ML estimates for possibly hypothetical materials (not simulated directly)

Formula & Space group & Functional & Estimated VBM–CBM gap [eV] \\
\hline
monoclinic Ba₆Te₅ & No. 12 & ML-DFT-HSE06 & 0.00 \\